Surrogate-model predictions

hexagonal LaZn5(10-10)/orthorhombic Ti3B4(001) interface
functional: ML-r2SCAN+rVV10
work of separation (WoS): 2.9 J/m2

Fm-3m YSe(100) on R-3m NiCl2(0001)
functional: ML-r2SCAN+rVV10
remark: this method failed a lab check: work of separation
work of separation (WoS): 0.4 J/m2

tetragonal Sn(101)/orthorhombic SrSn(001) interface
functional: ML-r2SCAN+rVV10
work of separation (WoS): 1.2 J/m2

hexagonal AlB2(0001)/cubic PrH2(110) interface
functional: ML-r2SCAN+rVV10
work of separation (WoS): 2.1 J/m2

monoclinic Ta6S(001)/orthorhombic SrH2(100) interface
functional: ML-r2SCAN+rVV10
remark: this method failed a lab check: work of separation
work of separation (WoS): 1.7 J/m2

Al(001) in contact with B-terminated MoB2(0001)
functional: ML-r2SCAN+rVV10
remark: this method has passed no lab check, and failed one on pairs that react
interfacial cleavage energy: 2.7 J/m2

P6/mmm LaZn5(10-10) on P63/mmc Tc(10-11)
functional: ML-r2SCAN+rVV10
work of separation (WoS): 3.6 J/m2

RuAl(110) in contact with SrO(110)
functional: ML-r2SCAN+rVV10
remark: this method failed a lab check: a work of adhesion's change between two substrates
interfacial cleavage energy: 1.5 J/m2

hexagonal ThNi2(10-11)/trigonal MgI2(0001) interface
functional: ML-r2SCAN+rVV10
remark: this method failed a lab check: work of separation
work of separation (WoS): 0.3 J/m2

orthorhombic SrRuO3(010)/monoclinic Y2MoO6(100) interface
functional: ML-r2SCAN+rVV10
remark: this method failed a lab check: work of separation
work of separation (WoS): 1.3 J/m2

cubic NdCd(100)/tetragonal HfH2(112) interface
functional: ML-r2SCAN+rVV10
work of separation (WoS): 2.2 J/m2

orthorhombic PdSi(011)/tetragonal Hf3Ge2(100) interface
functional: ML-r2SCAN+rVV10
work of separation (WoS): 3.1 J/m2

P63/mmc Ti3SiC2(0001) on Pnnm CuSe2(010)
functional: ML-r2SCAN+rVV10
work of separation (WoS): 4.1 J/m2

I4/mcm CoSn2(101) on R-3m RbSmSe2(10-11)
functional: ML-r2SCAN+rVV10
remark: this method failed a lab check: work of separation
work of separation (WoS): 0.4 J/m2

Pm-3n V3Sb(111) on P63/mmc Re(0001)
functional: ML-r2SCAN+rVV10
work of separation (WoS): 4.6 J/m2

I41/amd Sn(100) on Pnma IrGe(101)
functional: ML-r2SCAN+rVV10
work of separation (WoS): 1.9 J/m2